(010) AlAs3O9 surface (space group Cc), from the bulk band edges by ML-r²SCAN => ionization energy 9.91 eV
NaPrTe2 (space group R-3m), (10-17) surface, from the bulk band edges by ML-HSE06 (remark: 4f levels left out) => ionization energy 5.02 eV
(001) FeH6N2O4P surface (space group P21/c), from the bulk band edges by ML-r²SCAN => ionization energy 6.25 eV
GdFeO3 (space group Pnma), (121) surface, from the bulk band edges by ML-HSE06 => ionization energy 7.17 eV
(001) orthorhombic La2O5Ti surface, from the bulk band edges by ML-r²SCAN => ionization energy 5.37 eV
(10-1) Be2MnO3 surface (space group C2/c), from the bulk band edges by ML-r2SCAN+U => ionization energy 4.76 eV
ZnAsF5 (space group C2/c), (001) surface, from the bulk band edges by ML-HSE06 => ionization energy 8.78 eV
LaTaO4 (space group P2/c), (010) surface, from the bulk band edges by ML-r²SCAN => ionization energy 7.40 eV
(010) Ba2CdSe2Te surface (space group Cmc21), from the bulk band edges by ML-HSE06 => ionization energy 5.02 eV
(100) C12H14O16Ba3 surface (space group P-1), from the bulk band edges by ML-r2SCAN+rVV10 => ionization energy 6.09 eV
(021) Au3Ba4GaS4Te6 surface (space group C2), from the bulk band edges by ML-r2SCAN+rVV10 => ionization energy 5.15 eV
Li2SnTeS2 (space group Imm2), (010) surface, from the bulk band edges by ML-r2SCAN+rVV10 => ionization energy 5.74 eV